Surrogate-model predictions for materials that may not exist (not simulated directly).

Q: What does ML-r²SCAN+rVV10 with HSE06 band edges give for a film of barium stannate (110) on strontium hydride chloride (001)?
A: The VBM of the film relative to the substrate is -0.99 eV.

Q: What does ML-r²SCAN+rVV10 with HSE06 band edges give for P21/c La2Si2O7(001) on Fddd BaAu2P4(011)?
A: The VBM of the film relative to the substrate is -3.42 eV.

Q: What does ML-r²SCAN+rVV10 with HSE06 band edges give for a film of indium phosphide (110) on neodymium aluminate (11$\bar{2}$0) (remark: 4f levels left out)?
A: The VBM of the film relative to the substrate is 2.76 eV.

Q: What does ML-r²SCAN+rVV10 with HSE06 band edges give for a film of cesium chloride (110) on gallium arsenide (100), lattice match 2?
A: The VBM of the film relative to the substrate is -3.29 eV.

Q: What does ML-r²SCAN+rVV10 with HSE06 band edges give for R-3m GeSb2Te4(0001) on Pa-3 MgSe2(110)?
A: The VBM of the film relative to the substrate is 0.94 eV.

Q: What does ML-r²SCAN+rVV10 with HSE06 band edges give for a film of beryllium sulfide (110) on hexagonal copper aluminum oxide (10$\bar{1}$0)?
A: The VBM of the film relative to the substrate is -0.34 eV.

Task: estimate the ML-r²SCAN+rVV10 with HSE06 band edges result for Pnma GdAlO3(001) on C2/m BaBiO3(111) (remark: 4f levels left out).
Answer: VBM of the film relative to the substrate -1.67 eV

Task: estimate the ML-r²SCAN+rVV10 with HSE06 band edges result for a film of indium monosulfide (010) on monoclinic bismuth vanadate (010).
Answer: VBM of the film relative to the substrate 1.72 eV

Q: What does ML-r²SCAN+rVV10 with HSE06 band edges give for a film of bismuth disulfide (10$\bar{1}$) on RbLuO$_{2}$(0001)?
A: The VBM of the film relative to the substrate is -0.60 eV.

Task: estimate the ML-r²SCAN+rVV10 with HSE06 band edges result for Fm-3m NaI(100) on Fm-3m Ba2MgWO6(100).
Answer: VBM of the film relative to the substrate 1.76 eV

Q: What does ML-r²SCAN+rVV10 with HSE06 band edges give for a film of barium oxide (100) on indium phosphate (011)?
A: The VBM of the film relative to the substrate is 2.85 eV.

Task: estimate the ML-r²SCAN+rVV10 with HSE06 band edges result for a film of magnesium cyanamide (01$\bar{1}$2) on tungsten diselenide (0001).
Answer: VBM of the film relative to the substrate -0.99 eV

Q: What does ML-r²SCAN+rVV10 with HSE06 band edges give for a film of sodium chloride (110) on Ca$_{2}$Ga$_{2}$O$_{5}$(010)?
A: The VBM of the film relative to the substrate is -1.71 eV.

Q: What does ML-r²SCAN+rVV10 with HSE06 band edges give for R-3m RbHoS2(10-14) on Fd-3m La2Zr2O7(110) (remark: 4f levels left out)?
A: The VBM of the film relative to the substrate is 1.95 eV.

Q: What does ML-r²SCAN+rVV10 with HSE06 band edges give for a film of indium monoselenide (0001) [P$\bar{6}$m2] on monoclinic gallium oxide (100)?
A: The VBM of the film relative to the substrate is 2.36 eV.

Task: estimate the ML-r²SCAN+rVV10 with HSE06 band edges result for a film of praseodymium oxybromide (001) on beryllium telluride (110) (remark: 4f levels left out).
Answer: VBM of the film relative to the substrate -2.25 eV

Task: estimate the ML-r²SCAN+rVV10 with HSE06 band edges result for a film of copper(I) chloride (110) on indium phosphide (100), lattice match 2.
Answer: VBM of the film relative to the substrate -0.06 eV

Q: What does ML-r²SCAN+rVV10 with HSE06 band edges give for a film of Ag$_{2}$BaSnS$_{4}$(001) on magnesium cyanamide (01$\bar{1}$2)?
A: The VBM of the film relative to the substrate is 1.23 eV.

Task: estimate the ML-r²SCAN+rVV10 with HSE06 band edges result for a film of calcium sulfide (100) on lanthanum oxyselenide (0001).
Answer: VBM of the film relative to the substrate -0.30 eV

Q: What does ML-r²SCAN+rVV10 with HSE06 band edges give for a film of beryllium telluride (110) on zirconium trisulfide (001)?
A: The VBM of the film relative to the substrate is 1.17 eV.

Task: estimate the ML-r²SCAN+rVV10 with HSE06 band edges result for a film of KPrO$_{2}$(10$\bar{1}$4) on germanium(111) (remark: 4f levels left out).
Answer: VBM of the film relative to the substrate -2.83 eV

Task: estimate the ML-r²SCAN+rVV10 with HSE06 band edges result for P-4m2 AlInP2(112) [zincblende (110)] on Pnma CaTiO3(001).
Answer: VBM of the film relative to the substrate 3.32 eV

Q: What does ML-r²SCAN+rVV10 with HSE06 band edges give for a film of hafnium oxide (010) [Pbca] on tin telluride (111)?
A: The VBM of the film relative to the substrate is -4.59 eV.

Task: estimate the ML-r²SCAN+rVV10 with HSE06 band edges result for a film of strontium nitride bromide (0001) on Ca$_{4}$As$_{2}$O(001).
Answer: VBM of the film relative to the substrate -1.84 eV

Task: estimate the ML-r²SCAN+rVV10 with HSE06 band edges result for P4/nmm Bi2OS2(001) on Cc Ga2Se3(010).
Answer: VBM of the film relative to the substrate -0.30 eV

Q: What does ML-r²SCAN+rVV10 with HSE06 band edges give for a film of magnesium sulfide (100) on barium carbonate (100)?
A: The VBM of the film relative to the substrate is 1.97 eV.

Task: estimate the ML-r²SCAN+rVV10 with HSE06 band edges result for a film of copper indium telluride (110) on CuNbO$_{3}$(110).
Answer: VBM of the film relative to the substrate 1.44 eV

Q: What does ML-r²SCAN+rVV10 with HSE06 band edges give for P-3m1 CaMg2As2(0001) on P41212 TeO2(100)?
A: The VBM of the film relative to the substrate is 2.42 eV.

Q: What does ML-r²SCAN+rVV10 with HSE06 band edges give for a film of calcium molybdate (001) on gadolinium tantalate (001) (remark: 4f levels left out)?
A: The VBM of the film relative to the substrate is -0.48 eV.

Task: estimate the ML-r²SCAN+rVV10 with HSE06 band edges result for a film of hexagonal cadmium selenide (11$\bar{2}$0) on calcium sulfide (100).
Answer: VBM of the film relative to the substrate 0.51 eV

Task: estimate the ML-r²SCAN+rVV10 with HSE06 band edges result for a film of ruthenium diantimonide (110) on cubic cadmium sulfide (110).
Answer: VBM of the film relative to the substrate 1.22 eV

Task: estimate the ML-r²SCAN+rVV10 with HSE06 band edges result for a film of barium orthovanadate (0001) on titanium dioxide (101) [I4$_{1}$/amd].
Answer: VBM of the film relative to the substrate 1.70 eV